Pm-3m PrMg(100) on P-3m1 MgCl2(0001) by ML-r2SCAN+rVV10 with HSE06 band edges (remark: this method failed a lab check; 4f levels left out) → electron barrier 0.50 eV
cubic LaZn (100)/orthorhombic AlGaN2 (100) [wurtzite (11-20)] by ML-r2SCAN+rVV10 with HSE06 band edges (remark: this method failed a lab check) → electron barrier 2.08 eV
a-Ge25Te42Se33 (at.%) by ML-r2SCAN+D3 (remark: a learned potential made the glass) → estimated gap without tail states 1.18 eV
Na2Ta3P6 (P-62m) by ML-r2SCAN meta-GGA → resistivity at 300 K 90 μΩ cm
Nb, dilute Al dopant by ML-r2SCAN meta-GGA → heat of solution from its element -0.75 eV
BeSe (F-43m), Se-site P by ML-r2SCAN with HSE06 band edges (remark: further charges may be stable) → transition level above valence band (0/-1) 1.00 eV
Cu3Au (111) on a HfSiO4 (100) (zircon structure) substrate by ML-r2SCAN+rVV10 (remark: this method failed a lab check) → work of separation 0.78 J/m²
a-(TiO2)0.7(HfO2)0.3 by ML-r2SCAN with HSE06's shift (remark: a learned potential made the glass; this method failed a lab check) → estimated Tauc gap 4.10 eV